## amorphous Ta0.55Al0.26Mg0.19Ox
ML-r²SCAN+rVV10 results
remark: a learned potential made the glass
elastic modulus: 108 GPa

## a-W0.55N0.32Al0.13
ML-r2SCAN results
remark: a learned potential made the glass; the modulus is about 15% above a fully relaxed glass's
elastic modulus: 217 GPa

## a-Sb0.48Se0.42Ge0.1
ML-r²SCAN+rVV10 results
remark: a learned potential made the glass
elastic modulus: 24.2 GPa

## amorphous silicon boron magnesium oxynitride (Si0.5B0.4Mg0.1O0.68N0.68)
ML-r²SCAN+rVV10 results
remark: a learned potential made the glass
elastic modulus: 118 GPa